Compound, Symmetry, Case, Functional, Remark, (0/−) defect level above the top of the valence band [eV]
cesium niobium oxide CsNbO3, "P-421c, #114", Zn-on-Cs substitution, ML-hybrid DFT (HSE06), further charges may be stable, 4.1
YZnPO, "P4/nmm, #129", C-on-P substitution, ML-DD-RSH-CAM, further charges may be stable, 0.3